Output of a DFT surrogate for possibly hypothetical materials (not calculations):

a-Si-O (10 at.% O, balance Si, 2.470 g/cc); ML-r2SCAN+rVV10 (remark: a learned potential made the glass); formation energy -0.14 eV per atom
ErSb contact on GaN (0001); ML-r2SCAN; interfacial energy γ 0.54 J m-2
monolayer WSSe (Se side down) on NbSe2; ML-r2SCAN+rVV10 with HSE06 band edges (remark: this method failed a lab check); Schottky barrier Φ_n 1.97 eV
Nb6CuSnGe3O24 (P-1); ML-HSE06; estimated electronic band gap 3.58 eV
amorphous Sb40Ge6Se37Te17; ML-r2SCAN with HSE06's shift (remark: a learned potential made the glass; this method failed a lab check); estimated Tauc gap 0.90 eV
monoclinic Ag2ZnGeTeS3 (#8); ML-r2SCAN; r2SCAN electronic dielectric constant 7.83
a-Zn0.61W0.26Pb0.13O1.52; ML-r2SCAN+rVV10 (remark: a learned potential made the glass); volumetric mass density 6.49 g/cc
monolayer MoS2/AuAl2 (111) interface; ML-r2SCAN+rVV10 with HSE06 band edges (remark: this method failed a lab check); Schottky barrier Φ_n 0.49 eV